Machine-learning estimates, not calculations

polar orthorhombic HfO2, substitutional Re on the Hf sublattice diffusing with a Hf vacancy, q = -1 by surrogate r2SCAN => migration barrier 2.98 eV
Al, substitutional Ti on the Al sublattice diffusing with a Al vacancy, fcc by ML-estimated r2SCAN => migration enthalpy 1.62 eV
ZnTe, interstitial He atom carrying total charge 0, zinc-blende by ML-predicted r2SCAN => migration barrier 0.62 eV
GaSb in F-43m, Re(i) carrying total charge +1, zinc-blende by estimated HSE06 => long-range migration barrier 0.98 eV